These calculated values have been blurred a little, so none is exact.

For reference, the approximate HSE06 [0 0 1] migration barrier for Mg diffusing interstitially in rutile O2Ti (P4_2/mnm, 2+ charge state) is 0.49 eV.
Density functional theory with approximate r2SCAN puts the energy barrier for three-dimensional migration for Mo diffusing interstitially in garnet Al5O12Y3 (Ia-3d, 3+ charge state, unpaired electrons: 3) at 1.64 eV.
[approximate r2SCAN] The energy barrier for three-dimensional migration for Ga migration by the interstitial mechanism in CaF2 (Fm-3m, fluorite-type, charge +1) is about 1.67 eV.
With approximate r2SCAN, the [0 1 0] migration barrier for P diffusing interstitially in β-Ga2O3 (C2/m, 3+ charge state) is 2.03 eV.
In approximate r2SCAN, the energy barrier for three-dimensional migration associated with Zr diffusing interstitially in corundum Al2O3 (R-3c, 4+ charge state) (remark: 2 of the search's elastic bands or relaxations gave no result, which could hide a lower path) is about 3.98 eV.
In this work, the [0 0 1] migration barrier for Mn diffusing interstitially in polar orthorhombic HfO2 (Pca2_1, 3+ charge state, unpaired electrons: 4) (remark: r2SCAN's barrier changed by +0.44 eV from the smaller supercell to the larger, so it may not be converged in the cell's size) at the approximate HSE06 level is about 2.7 eV.
Method: approximate HSE06; property: migration energy barrier E_mig (for transport at least along [1 2 -1]); structure: Ga-vacancy-assisted migration of Ga-site Zr in zinc-blende GaSb (F-43m, 2- charge state); value: about 2.5 eV.
Note that the approximate HSE06 E_m in the (0 0 1) plane for Si-vacancy-assisted migration of Si-site Al in 4H-CSi (P6_3mc, 1- charge state, unpaired electrons: 2) is 5.4 eV.
If you need the energy barrier for three-dimensional migration for K migration by the interstitial mechanism in BAs (F-43m, zinc-blende, charge +1), approximate r2SCAN gives about 0.9 eV.
Property: energy barrier for three-dimensional migration; system: Pd migration by the interstitial mechanism in BN (F-43m, zinc-blende, charge +2, unpaired electrons: 2) (remark: If the spin changes on the way, to 0 unpaired electrons, the barrier in r2SCAN could be as low as 2.29 eV; In HSE06 the form with 0 unpaired electrons is 0.10 eV lower, and its own barrier is 2.36 eV); approximate HSE06 value: 2.37 eV.
Turning to Sn diffusing interstitially in garnet Al5O12Y3 (Ia-3d, 4+ charge state) (remark: r2SCAN's barrier changed by -0.30 eV from the smaller supercell to the larger, so it may not be converged in the cell's size; In r2SCAN a form with the displaced host atom further from the guest, or the host further rearranged, lies up to 0.2 eV below the lowest compact form), the approximate HSE06 energy barrier for three-dimensional migration amounts to 1.9 eV.
The predicted energy barrier for three-dimensional migration for F-vacancy-assisted migration of F-site O in fluorite-type CaF2 (Fm-3m, neutral charge state), using approximate HSE06, is 0.74 eV.
This section concerns Pd diffusing interstitially in θ-Al2O3 (C2/m, neutral charge state), whose [0 1 0] migration barrier in approximate r2SCAN is 0.38 eV.
For reference, the approximate r2SCAN energy barrier for three-dimensional migration for Co-vacancy-assisted migration of Co-site Ta in fluorite-type CoSi2 (Fm-3m) is 2.7 eV.
For Br diffusing interstitially in zinc-blende AlAs (F-43m, 1+ charge state), the energy barrier for three-dimensional migration at the approximate r2SCAN level of theory is 1.18 eV.
